Estimated by a model fitted to DFT

compound & space group & case & functional & result \\
\hline
NiSi2 & Fm-3m & vacancy-mediated Ga_Ni (V_Ni partner), fluorite-type & estimated r2SCAN & hopping barrier for long-range diffusion 3.45 eV \\
Y3Al5O12 & Ia-3d & S interstitial in the -2 charge state, garnet & surrogate r2SCAN & migration barrier 1.15 eV \\